1. Al$_3$TiTh$_2$ (No. 166): ML-r2SCAN interband imaginary permittivity ε″ at 0.75 eV 60